# Values estimated by a neural network

ML-r²SCAN+rVV10 run on Rb2SnIBrCl2 (P21/c) finished: average electron effective mass = 0.6 mₑ